{"compound": "Nd", "space_group": "P6_3/mmc", "system": "dilute limit of Zr doping", "method": "ML-r²SCAN", "solution energy relative to the elemental solute [eV]": 0.68}